Estimated by a model fitted to DFT

When a Cl atom occupying a C site next to an extra, interstitial Si atom in 3C-SiC is calculated with ML-predicted HSE06, the binding energy evaluated at mid-gap is -1.2 eV.
When the 1NN complex of substitutional Lu on the Hf site with N substituting for O in monoclinic HfO2 is calculated with ML-predicted HSE06 (remark: shallow levels aren't counted), the transition level for +3/+2 relative to the VBM is 1.52 eV.
When the Cu_Zr-Ge_Hf complex in HfZrO4 (Pc) (an ordered alloy) is calculated with ML-HSE06, the complex binding energy, Cu_Zr(+1) + Ge_Hf(+1) → Cu_Zr–Ge_Hf(+2) is 0.43 eV.
When I at a site normally held by O and the Mn-on-Al substitution on neighbouring sites in corundum (Al2O3) is calculated with ML-HSE06 (remark: shallow levels aren't counted), the CBM-referenced depth of ε(-2/-3) is 0.07 eV.
We ran estimated HSE06 on a complex of substitutional Be on the Zr sublattice and substitutional S on the O sublattice in monoclinic ZrO2 (remark: shallow levels aren't counted) and found that its ε(0/-2) − E_V is 2.65 eV.